ML estimates for materials that may not exist (not simulated directly)

Dy2Co(SO4)2(TeO3)2 (P-1, no. 2) was studied in ML-r²SCAN+U (remark: without LO-TO splitting), where its highest-frequency Γ mode without LO–TO splitting equals 1183 1/cm.
K3Tb(PS4)2 (P-42m, no. 111) was studied in ML-r²SCAN (remark: without LO-TO splitting), where its highest-frequency Γ mode without LO–TO splitting equals 593 1/cm.
NaBr (Fm-3m, no. 225) was studied in ML-r²SCAN+rVV10 (remark: without LO-TO splitting), where its highest-frequency Γ mode without LO–TO splitting equals 145 1/cm.
Within ML-r²SCAN+rVV10, BaLaCuSe3 (Cmcm, no. 63) (remark: without LO-TO splitting) is found to have a highest-frequency Γ mode without LO–TO splitting of 189 1/cm.
Ba2Ge3MoSe9 (P1, no. 1) was studied in ML-r²SCAN+rVV10 (remark: without LO-TO splitting), where its highest-frequency Γ mode without LO–TO splitting equals 325 1/cm.
Bi8GaHo7O24 (R-3, no. 148) was studied in ML-HSE (remark: without LO-TO splitting), where its highest-frequency Γ mode without LO–TO splitting equals 671 1/cm.
K2CdP2S7 (C2/c) was studied in ML-r²SCAN (remark: without LO-TO splitting), where its highest-frequency Γ mode without LO–TO splitting equals 631 1/cm.
SrNb2O6 (Pbam, no. 55) was studied in ML-r²SCANh (remark: without LO-TO splitting), where its highest-frequency Γ mode without LO–TO splitting equals 886 1/cm.